Calculated results with some random noise added

* m-HfO2, substitutional N on the O site in the first coordination shell of one La atom in place of a host Hf atom: approximate HSE06 (remark: La_Hf–N_O(+5) may not be converged; N_O(+5) may not be converged) complex binding energy for total charge +5 1.19 eV
* wurtzite AlN, C on N's site next to Ge on Al's site: approximate HSE06 binding energy associated with C_N(-1) + Ge_Al(-1) → C_N–Ge_Al(-2) 0.02 eV